Surrogate-model predictions

- P63/mmc Ru(0001) on P6/mmm NbAu2(11-20): ML-r2SCAN+rVV10 work of separation 4.39 J/m²
- MnPd(110)/AcH$_{2}$(111) junction: ML-r2SCAN+rVV10 work of separation 2 J/m²
- Ta$_{2}$Ni(211)/Er$_{2}$O$_{2}$Se(0001) junction: ML-r2SCAN+rVV10 (remark: this method failed a lab check: work of separation) work of separation 2.52 J/m²
- monoclinic BiVO$_{4}$(010)/Cs$_{2}$O(0001) junction: ML-r2SCAN+rVV10 work of separation 0.62 J/m²
- Fm-3m ThN(100) on Pm-3m SrHg(110): ML-r2SCAN+rVV10 work of separation 1.19 J/m²
- LaS(100)/BaZnO$_{2}$(01-12) junction: ML-r2SCAN+rVV10 (remark: this method failed a lab check: work of separation) work of separation 1.45 J/m²
- Ta(110) on TiO2(001) (brookite structure): ML-r2SCAN+rVV10 (remark: this method failed a lab check: a work of adhesion's change between two substrates) work of separation 2.64 J/m²
- Pm-3m VIr3(100) on Fm-3m Au(111): ML-r2SCAN+rVV10 work of separation 4.05 J/m²
- TaTe$_{2}$(20-1)/Mo$_{5}$Si$_{3}$(100) junction: ML-r2SCAN+rVV10 work of separation 1.36 J/m²
- BaHI(001)/HgCdTe$_{2}$(100) [zincblende (110)] junction: ML-r2SCAN+rVV10 work of separation 0.15 J/m²
- Rb$_{3}$AuO(110)/AgSbF$_{6}$(110) junction: ML-r2SCAN+rVV10 work of separation 1.08 J/m²
- RuAl(110)/SiTe$_{2}$(10-10) junction: ML-r2SCAN+rVV10 work of separation 2.23 J/m²
- MgAg(110)/CuAlS$_{2}$(101) junction: ML-r2SCAN+rVV10 (remark: this method failed a lab check: work of separation) work of separation 0.95 J/m²
- I41/amd YSi2(001) on Pnma SrNbO3(010): ML-r2SCAN+rVV10 work of separation 2.29 J/m²
- Fm-3m Cu(110) on P4/nmm ZrSiS(001): ML-r2SCAN+rVV10 work of separation 1.47 J/m²
- P-3m1 AgScSe2(10-12) on Fm-3m Na2S(111): ML-r2SCAN+rVV10 work of separation 0.45 J/m²
- Rh(111)/YCuS$_{2}$(001) junction: ML-r2SCAN+rVV10 (remark: this method failed a lab check: work of separation) work of separation 1.08 J/m²
- R-3m Pt2Te3(0001) on Im-3m Na(100): ML-r2SCAN+rVV10 work of separation 0.78 J/m²
- tetragonal HfO$_{2}$(100)/SnSe(010) (Cmcm) junction: ML-r2SCAN+rVV10 work of separation 0.67 J/m²
- SmSI(0001)/Sr$_{3}$Ti$_{2}$O$_{7}$(001) junction: ML-r2SCAN+rVV10 work of separation 0.33 J/m²
- Al$_{3}$Sc(111) on ZnO(10−10): ML-r2SCAN+rVV10 (remark: this method failed a lab check: a work of adhesion's change between two substrates) work of separation 1.97 J/m²
- Ag(111)/CaPdF$_{6}$(01-12) junction: ML-r2SCAN+rVV10 (remark: this method failed a lab check: work of separation) work of separation 1.13 J/m²
- Ce(111) on B-terminated ScB$_{2}$(0001): ML-r2SCAN+rVV10 (remark: this method has passed no lab check, and failed one on pairs that react) work of separation 5.7 J/m²
- Pd(111) on Ni$_{2}$B(101): ML-r2SCAN+rVV10 (remark: this method has passed no lab check, and failed one on pairs that react) work of separation 4.15 J/m²
- V(110) on MoSi$_{2}$(110): ML-r2SCAN+rVV10 (remark: this method has passed no lab check, and failed one on pairs that react) work of separation 4.9 J/m²
- Rh(111) on Ti-terminated Ti$_{5}$Si$_{3}$(10−11): ML-r2SCAN+rVV10 (remark: this method has passed no lab check, and failed one on pairs that react) work of separation 5.24 J/m²
- Ge(100)/ZnGa$_{2}$O$_{4}$(100) junction: ML-r2SCAN+rVV10 work of separation 1.54 J/m²
- Sr(111) on ThO$_{2}$(110): ML-r2SCAN+rVV10 (remark: this method failed a lab check: a work of adhesion's change between two substrates) work of separation 0.9 J/m²
- SrSn(001)/ScGe(001) junction: ML-r2SCAN+rVV10 work of separation 1.04 J/m²
- Ta$_{2}$Se$_{3}$(10-1)/Ru(0001) junction: ML-r2SCAN+rVV10 work of separation 1.72 J/m²
- fcc Co(100)/NiSb$_{2}$(010) junction: ML-r2SCAN+rVV10 work of separation 2.25 J/m²
- Pm-3m ScAl3(110) on R-3m KTbS2(10-14): ML-r2SCAN+rVV10 (remark: this method failed a lab check: work of separation) work of separation 1.18 J/m²